Read every value below as a machine-learned estimate of what the stated method would give, not as a calculation or measurement. Some random noise has been added.

Next is θ-Al2O3 containing one C atom in place of a host O atom and interstitial Mn as nearest neighbours, where ML-predicted HSE06 puts the defect binding energy (pair and separate parts all uncharged, positive means bound) at 5.4 eV.
Our ML-predicted r2SCAN estimate of the dopant segregation energy (positive if the dopant prefers the semiconductor interior to every interface site) for the Sb-on-Si substitution located at the SiGe(001)/amorphous Ca0.8Ge0.2O1.2 boundary (remark: an idealized interface; a learned potential made the glass) is 0.11 eV.
For the relaxed work of separation of Ag(111) bonded to SiO2(001) (α-cristobalite structure) with 10.4 atoms/nm² of Si in between (remark: this method failed a lab check: a work of adhesion's change between two substrates), ML-predicted r2SCAN+rVV10 yields 1.6 J/m2.
For an overlayer of Sn(100) on 4H-type SiC(11-20) with 1.2e15 O atoms per square centimetre at the buried interface (remark: not checked against measurements), we find the ML-predicted r2SCAN relaxed adhesion energy (work per area to split the interface, minimized over which surface keeps the impurity) to be 2.4 J/m2.
Based on ML-predicted HSE06, the complex binding energy (sum of the two neutral formation energies minus that of the neutral pair) for a single Ti interstitial and a single Bi atom replacing Ge in adjacent positions in the germanium lattice is estimated at 0.5 eV.
Question: For a substitutional B atom at the Si(111) face beneath a layer of YGe (remark: an idealized interface), what is the segregation energy (final minus initial energy as the dopant leaves the semiconductor interior for the best interface site) in ML-predicted r2SCAN? Answer: about -0.6 eV.
